# Approximate values from a learned model for known or invented materials (not first-principles results)

Calculations on VNi2 on Ge(111) with ML-r²SCAN with HSE06 band edges (remark: this method failed a lab check) yield an n-SBH of 0.6 eV. With ML-DD-RSH-CAM, we obtain for Se on the W site (SeW) in WSeS [#160] (remark: further charges may be stable) an ε(0/1-) − Ev of 0.7 eV.